ML estimates for known or invented materials.

ML-r2SCAN+rVV10 predicts that bilayer InNH₃F₃ (remark: this method failed a lab check) has a reversible work of separation per unit interface area of 0.532 J/m².